Estimates, from a fitted model

For each compound: ML-estimated band gap [electron volts]; ML-estimated Debye temperature [K]; ML-estimated linear thermal expansion coefficient [10⁻⁶/K]; ML-estimated bulk modulus B [gigapascals]; ML-estimated average volume per atom [Å^3]
BaBe2As2 = 0.94 348 12.4 62 20.0
strontium lanthanum niobium oxide Sr$_2$LaNbO$_6$ [C2/m] = 4.03 393 8.9 130 14.85
Ag$_2$Ga$_2$SiS$_6$ = 3.07 261 8.4 48 21.0
In$_6$Mg$_2$S$_{12}$Te$_8$Zn$_9$ = 2.17 225 8.1 46 25.7
cerium samarium oxide Ce$_{0.8}$Sm$_{0.2}$O$_{1.925}$ = 3.15 442 11.3 190 13.53
indium gallium selenide In$_{0.95}$Ga$_{0.05}$Se = 1.33 175 10.6 32 28.3
Bi$_2$CoBrO$_4$ = 2.14 228 14.0 56 16.77
Sr3Yb2TeO5 = 2.99 300 12.0 90 18.15